{"compound": "BeNb2GeO8", "space_group": "I-4m2", "system": "temperature: 300", "method": "ML-r2SCAN", "mean lattice thermal conductivity with one isotope of each element at 300 K by the Boltzmann equation in r2SCAN [W/(m K)]": 9.4}